Formula & Space group & System & Theory & Remark & Result \\
\hline
Ba2AgZnN & P21/m & (101) slab & ML-RPBE & - & hydrogen adsorption energy calculated with the RPBE functional -0.48 eV \\
film of Mo3Ga on Al2O3 & - & - & ML-r²SCAN & a learned potential made the glass & ideal work of separation with unrelaxed surfaces 1.23 J m⁻² \\